ML estimates:

Na₃V(PO₄)₂ (P3̄m1); ML-DFT-HSE06; predicted band-gap energy 3.04 eV
BaIn₂F₈ (P1̄); ML-DFT-HSE06; predicted band-gap energy 6.33 eV
KCrUO₆(OH)·H₂O (P2₁/c); ML-DFT-HSE06; predicted band-gap energy 3.97 eV
RbCoZrS₃ (P2₁/m); ML-GW (G0W0@r²SCAN); predicted band-gap energy 0.87 eV
KCuBrCl (Cmcm); ML-DFT-HSE06; predicted band-gap energy 3.25 eV
Sr₄Zn₃Sb₈ (I4̄2m); ML-DFT-HSE06; predicted band-gap energy 0.00 eV
trisodium phosphate (Pmn2₁); ML-DFT-HSE06; predicted band-gap energy 5.89 eV
PuUBr5Cl3 (Cmce); ML-DFT-HSE06; predicted band-gap energy 2.34 eV
Li₄NpPa₃F₂₄ (Amm2); ML-DFT-HSE06; predicted band-gap energy 3.36 eV
Cr₂Cd₃FeCuF₁₈ (P1̄); ML-DFT-HSE06; predicted band-gap energy 3.17 eV
TiMoCo2Si2 (P-4m2); ML-GW (G0W0@HSE06); predicted band-gap energy 0.61 eV
lithium metavanadate (C2/c); ML-DFT-HSE06; predicted band-gap energy 4.64 eV